Machine-learning estimates, not calculations

At the surrogate r2SCAN+rVV10 level, orthorhombic NiSi(111) on a tetragonal BPO$_{4}$(100) substrate (remark: this method failed a lab check: work of separation) shows an ideal work of separation of 0.55 J/m^2.
According to surrogate r2SCAN+rVV10, fcc Au(100) on a hexagonal HfB$_{2}$(10$\bar{1}$1) substrate has an ideal work of separation of 3.05 J/m^2.
According to surrogate r2SCAN+rVV10, CsCl-type TbZn(111) on a TiSi2-type RuAl$_{2}$(111) substrate (remark: this method failed a lab check: work of separation) has an ideal work of separation of 2.79 J/m^2.
According to surrogate r2SCAN+rVV10, Os(0001) on MgB2(10−11) (aluminium diboride structure) (remark: this method has passed no lab check, and failed one on pairs that react) has an ideal work of separation of 3.83 J/m^2.
At the surrogate r2SCAN+rVV10 level, P4/mmm Ba2Nb5O9(001) on I41/amd ScVO4(110) (remark: this method failed a lab check: work of separation) shows an ideal work of separation of 1.31 J/m^2.
At the surrogate r2SCAN+rVV10 level, rhombohedral MgTiO$_{3}$(0001) on an orthorhombic YAlO$_{3}$(110) substrate shows an ideal work of separation of 1.82 J/m^2.
At the surrogate r2SCAN+rVV10 level, rhombohedral Bi(01$\bar{1}$2) on a cubic LaPt$_{2}$(110) substrate shows an ideal work of separation of 1.8 J/m^2.
At the surrogate r2SCAN+rVV10 level, cubic LaPt$_{2}$(110) on a palmierite-type Sr$_{3}$V$_{2}$O$_{8}$(01$\bar{1}$2) substrate (remark: this method failed a lab check: work of separation) shows an ideal work of separation of 1.5 J/m^2.
According to surrogate r2SCAN+rVV10, B$_{27}$-TiB(101) on an orthorhombic Cu$_{2}$GeTe$_{3}$(101) substrate has an ideal work of separation of 3.14 J/m^2.
At the surrogate r2SCAN+rVV10 level, tetragonal InGaAs$_{2}$(112) [zincblende (110)] on a cubic KMgF$_{3}$(100) substrate shows an ideal work of separation of 0.29 J/m^2.
At the surrogate r2SCAN+rVV10 level, tetragonal Sr$_{4}$As$_{2}$O(001) on a cubic SiC$_{2}$N$_{4}$(100) substrate shows an ideal work of separation of 0.77 J/m^2.
According to surrogate r2SCAN+rVV10, tetragonal ZrSiS(001) on a cubic Ar(110) substrate (remark: this method failed a lab check: work of separation) has an ideal work of separation of 0.16 J/m^2.
According to surrogate r2SCAN+rVV10, fcc Co(111) on a hexagonal CaAgAs(10$\bar{1}$0) substrate (remark: this method failed a lab check: work of separation) has an ideal work of separation of 2.42 J/m^2.
At the surrogate r2SCAN+rVV10 level, Im-3m K(100) on C2/c Cu6Sn5(001) shows an ideal work of separation of 1.18 J/m^2.
According to surrogate r2SCAN+rVV10, hexagonal MoC(10$\bar{1}$0) on a cubic YPt$_{3}$(110) substrate has an ideal work of separation of 4.6 J/m^2.
At the surrogate r2SCAN+rVV10 level, the interface between Fe(110) and Pd$_{2}$Si(10$\bar{1}$1) (remark: this method has passed no lab check, and failed one on pairs that react) shows an ideal work of separation of 3.3 J/m^2.